Rough figures, taken from calculations and perturbed at random

{"compound": "monoclinic HfO2", "system": "single Si atom replacing Hf as a nearest neighbour of the F interstitial", "method": "approximate HSE06", "remark": "some electrons of Si_Hf–F_i(-3) may be the host's own; Si_Hf–F_i can rearrange into a lower defect", "ε(-1/-3) above the valence band maximum [eV]": 5.45}
{"compound": "α-quartz SiO2", "system": "substitutional Mg on the Si sublattice next to a F_i interstitial", "method": "approximate HSE06", "remark": "Mg_Si–F_i(-3) may not be converged; Mg_Si–F_i can rearrange into a lower defect", "-2/-3 charge-state transition energy above the VBM [eV]": 5.5}